the amorphous HfO$_2$–crystalline Mo$_3$WC$_4$ interface, with 2 interfacial O atoms per nm² was studied in ML-r2SCAN (remark: a learned potential made the glass; this method failed a lab check), where its eWF equals 4.9 eV. the amorphous SiO$_2$–Ba$_3$Sc interface was studied in ML-r2SCAN (remark: a learned potential made the glass; this method failed a lab check), where its eWF equals 2.8 eV. Within ML-r2SCAN, the amorphous Al$_2$O$_3$–W$_3$In interface (remark: a learned potential made the glass; this method failed a lab check) is found to have an eWF of 4.2 eV. Within ML-r2SCAN, the amorphous ZrO$_2$–crystalline Zr$_3$SrN$_4$ interface (remark: a learned potential made the glass; this method failed a lab check) is found to have an eWF of 3.4 eV. the amorphous HfO$_2$–crystalline NbAlN$_2$ interface, with 2 interfacial O atoms per nm² was studied in ML-r2SCAN (remark: a learned potential made the glass; this method failed a lab check), where its eWF equals 3.8 eV. the amorphous Al$_2$O$_3$–largely disordered FeTl interface was studied in ML-r2SCAN (remark: a learned potential made the glass; this method failed a lab check), where its eWF equals 4.0 eV. the amorphous ZrO$_2$–IrSb interface was studied in ML-r2SCAN (remark: a learned potential made the glass; this method failed a lab check), where its eWF equals 4.7 eV. Ta3Ag on amorphous HfO2 with 7 O/nm² between them was studied in ML-r2SCAN (remark: a learned potential made the glass; this method failed a lab check), where its eWF equals 4.1 eV. Within ML-r2SCAN, the amorphous SiO$_2$–Ni$_3$Cu interface (remark: a learned potential made the glass; this method failed a lab check) is found to have an eWF of 4.3 eV. largely disordered Zr3Cr on amorphous Al2O3 was studied in ML-r2SCAN (remark: a learned potential made the glass; this method failed a lab check), where its eWF equals 3.6 eV. the amorphous Al$_2$O$_3$–Rh$_3$Ti interface was studied in ML-r2SCAN (remark: a learned potential made the glass; this method failed a lab check), where its eWF equals 4.6 eV. the amorphous HfO$_2$–Os$_3$Ir interface, with 2 interfacial O atoms per nm² was studied in ML-r2SCAN (remark: a learned potential made the glass; this method failed a lab check), where its eWF equals 4.8 eV.